Estimated by a model fitted to DFT

[ML-predicted r2SCAN+rVV10] Au(001) on MgAl2O4(001) (spinel structure) (remark: this method failed a lab check: a work of adhesion's change between two substrates): ideal work of separation (W_sep) = 0.7 J m⁻²
[ML-predicted r2SCAN+rVV10] PdCoO2 (0001) [R-3m]/PdSi (011) [Pnma] stack: separation work = 4.3 J m⁻²
[ML-predicted r2SCAN+rVV10] Sc3InN (100) [Pm-3m]/NdBO3 (101) [Pnma] stack (remark: this method failed a lab check: work of separation): separation work = 1.4 J m⁻²
[ML-predicted r2SCAN+rVV10] Pt (110) [Fm-3m]/CdGeAs2 (100) [I-42d] stack (remark: this method failed a lab check: work of separation): separation work = 2.9 J m⁻²
[ML-predicted r2SCAN+rVV10] Fe (110) on top of BeO (11−20) (remark: this method failed a lab check: a work of adhesion's change between two substrates): ideal work of separation (W_sep) = 1.2 J m⁻²
[ML-predicted r2SCAN+rVV10] AgMg (110) on top of TiAl-terminated Ti3AlC (111) (remark: this method has passed no lab check, and failed one on pairs that react): ideal work of separation (W_sep) = 2.7 J m⁻²
[ML-predicted r2SCAN+rVV10] NbSe2 (0001) [P6_3/mmc]/Ca4As2O (101) [I4/mmm] stack (remark: this method failed a lab check: work of separation): separation work = 0.9 J m⁻²
[ML-predicted r2SCAN+rVV10] LaPb3 (111) [Pm-3m]/Ba3SnO (111) [Pm-3m] stack: separation work = 1.3 J m⁻²
[ML-predicted r2SCAN+rVV10] Nb4AlC3 (0001) [P6_3/mmc]/Co2FeAl (100) [Fm-3m] stack: separation work = 5.2 J m⁻²
[ML-predicted r2SCAN+rVV10] ZnGeN2 (100) [Pna2_1]/BiVO4 (11-1) [C2/c] stack: separation work = 1.3 J m⁻²
[ML-predicted r2SCAN+rVV10] Ti5Si3 (10-10) [P6_3/mcm]/SrWO4 (001) [I4_1/a] stack (remark: this method failed a lab check: work of separation): separation work = 2.1 J m⁻²
[ML-predicted r2SCAN+rVV10] Fm-3m CoSi2(110) on Pnma Fe3C(010): separation work = 4.2 J m⁻²
[ML-predicted r2SCAN+rVV10] P21/c TaON(100) on P2/c YTaO4(001): separation work = 2.6 J m⁻²
[ML-predicted r2SCAN+rVV10] ThIr5 (10-10) [P6/mmm]/NiGe (101) [Pnma] stack: separation work = 3.6 J m⁻²
[ML-predicted r2SCAN+rVV10] I4/m Ti5Te4(110) on I41/amd Sn(110): separation work = 0.8 J m⁻²
[ML-predicted r2SCAN+rVV10] I4/mcm Co2B(110) on Fm-3m Cu(110): separation work = 4.1 J m⁻²